Predictions of a model fitted to DFT for possibly hypothetical materials

Mo₃Bi (P4/nmm, #129); ML-r2SCAN+rVV10; bulk modulus B 86 GPa
SmAgTe₂ (P2₁/c, #14), Te interstitial migration, path: the easiest; ML-r2SCAN+rVV10 on a learned potential's paths; migration barrier Em 0.33 eV
melt-quenched amorphous Ca₂₂Si₁₈.₇O₅₉.₃; ML-r2SCAN with HSE06's shift (remark: a learned potential made the glass; this method failed a lab check); predicted optical gap E_opt from Tauc extrapolation 6.12 eV
hexagonal YSi₂(101̄0)/Nb₃S₄(101̄0) interface; ML-r2SCAN+rVV10 (remark: this method failed a lab check); interfacial work of separation 1.49 J/m^2
SrS2O5 (Pbcn); ML-DFT-r2SCAN; r2SCAN-calculated ε_inf 2.66
Mg2Cd2SSe3 (C2); ML-DFT-r2SCAN; r2SCAN-calculated ε_inf 5.00
melt-quenched amorphous Nb₂₁.₇Ti₈O₇₀.₃; ML-r2SCAN+rVV10 (remark: a learned potential made the glass); elastic modulus 78 GPa
In₀.₁₈₇₅Ga₀.₈₁₂₅Sb/In₀.₂₅Al₀.₂₅Ga₀.₅Sb heterojunction, strained to In₀.₂₅Al₀.₇₅Sb (001); ML-HSE06 + spin-orbit coupling (remark: this method failed a lab check); valence band offset (first layer relative to the second layer) 0.14 eV
In₀.₃₁₂₅Al₀.₃₁₂₅Ga₀.₃₇₅As₀.₂₅Sb₀.₇₅/In₀.₅₆₂₅Ga₀.₄₃₇₅As₀.₅₆₂₅Sb₀.₄₃₇₅ heterojunction, strained to Zn₀.₃₇₅Mg₀.₆₂₅Se (001); ML-HSE06 + spin-orbit coupling (remark: this method failed a lab check); valence band offset (first layer relative to the second layer) 0.09 eV
La₂ZnO₄ (I4/mmm, #139), O vacancy (Va(O)) diffusion, ion charge: -2, path: the easiest; ML-r2SCAN on a learned potential's paths; migration barrier Em 0.56 eV
amorphous Al43Si35Mg22 oxide; ML-DFT-HSE06 (remark: a learned potential made the glass); predicted energy gap including band tails 5.35 eV
Ca₃Mg₂Zn₂(201̄) surface (C2/m, #12); ML-DFT-r2SCAN; r²SCAN adsorption energy of H -0.54 eV
Li₃Hg (Pm3̄m, #221); ML-DFT-r2SCAN; plasma energy ħω_p 6.89 eV
TaNi₃ (Pm3̄m, #221); ML-DFT-r2SCAN; plasma energy ħω_p 4.35 eV
BaCaCrF₇ (P2₁/c, #14); ML-DFT-HSE06; predicted bandgap 5.95 eV
Sc₂TeSe₂ (R3̄m, #166), interstitial H atom (Hᵢ); an ML model of the study of a defect (r2SCAN, against HSE06's band edges) (remark: further charges may be stable); mid-gap defect formation energy in the most favourable chemical-potential limit 1.56 eV
Cd₃GeO (Pm3̄m, #221), Cd interstitial migration, ion charge: 2, path: the easiest; ML-r2SCAN on a learned potential's paths; migration barrier Em 0.15 eV
Li(NH₃)B₃H₈(111̄) surface (Cc, #9), from the bulk band edges; ML-DFT-r2SCAN; VBM depth below vacuum 7.66 eV
V₆Si₅(011) on K₂O(111); ML-r2SCAN+rVV10 with HSE06 band edges (remark: this method failed a lab check); Schottky barrier to the conduction band 1.29 eV
P63/mmc CrSb(10-11) on P-3m1 Ho2O2Se(0001); ML-r2SCAN+rVV10 with HSE06 band edges (remark: this method failed a lab check; 4f levels left out); Schottky barrier to the conduction band 1.08 eV
PbP₂S₄ bilayer; ML-r2SCAN+rVV10 (remark: this method failed a lab check); work of adhesion 0.252 J/m^2
InMnCl₄ (P2/c, #13); ML-r2SCAN+rVV10; bulk modulus B 22.5 GPa
melt-quenched amorphous GeSiTeSe (atomic ratio Ge:Si:Te:Se = 12:13:57:18); ML-r2SCAN+D3 (remark: a learned potential made the glass); predicted bandgap energy with band tails omitted 1.15 eV
amorphous B74Sn16Al10 oxide; ML-r2SCAN+rVV10 (remark: a learned potential made the glass); formation energy -2.41 eV per atom
Mg₄Cd₂N (I4₁/amd, #141); ML-DFT-HSE06; predicted bandgap 0.00 eV
Ta₄Co₅As₅ (I4̄, #82), Si substituting for As (SiAs); ML-DFT-HSE06 (remark: further charges may be stable); (0/−1) acceptor level above the valence band 1.01 eV
Cr3Fe2P5O20 (C2/m), (10-1) surface, from the bulk band edges; ML-r2SCAN+rVV10; VBM depth below vacuum 6.59 eV
ordered Cd₀.₅Zn₀.₅Se (Cm, #8), N substituting for Se (NSe), defect formation energy minimized over growth conditions; ML-r2SCAN+rVV10 with HSE06 band edges (remark: further charges may be stable); energy of defect formation with the Fermi level at the gap centre 2.34 eV
KSrBi₂O₆(001) surface (I4̄2m, #121); ML-DFT-r2SCAN; E_vac − EF 4.48 eV
Tl₂CuAgGeO₄ (Pm, #6); ML-vdW-DF-cx; ΔHf -0.95 eV per atom
V₂Au₂Bi(011) surface (P1, #1); ML-r2SCAN+rVV10; E_vac − EF 4.26 eV
Hf₂Zr₂₈AgPt₄O₁₁ (P6̄m2, #187); ML-DFT-r2SCAN; bulk modulus B 162 GPa